ML estimates for real and hypothetical materials (not first-principles results)

CsTcCl2 (R-3m) by ML-r²SCAN+rVV10 => effective hole mass 5.6 m0
Pa9LiO20 (Ama2) by ML-DFT (r2SCAN) => bulk elastic modulus 184 GPa